Within ML-r²SCAN+rVV10, 1L-HfS₂ on a Bi(011̄2) electrode is found to have an unrelaxed interfacial cleavage energy of 0.3 J m-2.

monolayer GeS on Zr(10-10) was studied in ML-r²SCAN+rVV10, where its unrelaxed interfacial cleavage energy equals 5.7 J m-2.

Within ML-r²SCAN+rVV10, 1L-MoSSe (Se side down) on a NbS₂ electrode is found to have an unrelaxed interfacial cleavage energy of 0.4 J m-2.

monolayer ZrSe2 on Tl(0001) was studied in ML-r²SCAN+rVV10, where its unrelaxed interfacial cleavage energy equals 0.6 J m-2.

Within ML-r²SCAN+rVV10, 1L-WSSe (S side down) on a Sb(011̄2) electrode is found to have an unrelaxed interfacial cleavage energy of 0.3 J m-2.

monolayer MoSe2 on Ni(111) was studied in ML-r²SCAN+rVV10, where its unrelaxed interfacial cleavage energy equals 1.2 J m-2.

Within ML-r²SCAN+rVV10, 1L-PtTe₂ on a NiSi₂(110) electrode is found to have an unrelaxed interfacial cleavage energy of 0.6 J m-2.

monolayer SnSe2 on Fe(110) was studied in ML-r²SCAN+rVV10, where its unrelaxed interfacial cleavage energy equals 5.1 J m-2.

Within ML-r²SCAN+rVV10, 1L-HfS₂ on a Pb(100) electrode is found to have an unrelaxed interfacial cleavage energy of 0.4 J m-2.

1L-BiOBr on a Tl(101̄0) electrode was studied in ML-r²SCAN+rVV10, where its unrelaxed interfacial cleavage energy equals 0.3 J m-2.

1L-WSi₂N₄ on an As(0001) electrode was studied in ML-r²SCAN+rVV10, where its unrelaxed interfacial cleavage energy equals 0.3 J m-2.

1L-WS₂ on a NiSi₂(111) electrode was studied in ML-r²SCAN+rVV10, where its unrelaxed interfacial cleavage energy equals 0.3 J m-2.